A machine-learned model estimated all of the following values to approximate the stated functional; they are not calculations or measurements. Some random noise has been added.

The ML-predicted hybrid DFT (HSE06) value of the total vacancy-dopant binding energy for the dopant-decorated vacancy Se3SV in Si (remark: all defects neutral) is 11.03 eV.
ML-predicted hybrid DFT (HSE06) complex binding energy for neutral pair from neutral constituents (energy cost of separating the pair) for the O_{i}–Ni_{Ge} complex in zinc blende Si0.5Ge0.5 (chemically ordered alloy): 0.48 eV.
When the Pt–Ti complex (Pt_Si–Ti_i) in diamond cubic elemental silicon is treated with ML-predicted hybrid DFT (HSE06), the binding energy (positive if they attract) (between neutral defects) is about 1.9 eV.
For the Hf–Zr complex (Hf_{Si}–Zr_{i}) in Si, the ML-predicted hybrid DFT (HSE06) pair binding energy (positive = bound) for neutral pair from neutral constituents is about 1.2 eV.
Modelling the (Pd_Ge + F_Ge) complex in zincblende Si0.5Ge0.5 (F-43m, chemically ordered alloy) with ML-predicted hybrid DFT (HSE06), one finds that the binding energy for neutral pair from neutral constituents (positive = bound) is 1.4 eV.
With ML-predicted hybrid DFT (HSE06), the binding energy (positive if they attract) (between neutral defects) for a Hf substitutional paired with the F interstitial in Ge is 2.22 eV.
